Properties predicted by machine learning for possibly hypothetical materials:

1. Sr5YTe6 (space group C2/m): ML-r2SCAN+rVV10 rigidity modulus 25.2 GPa
2. Sr3CoNbO7 (space group Cm): ML-r2SCAN+U rigidity modulus 68 GPa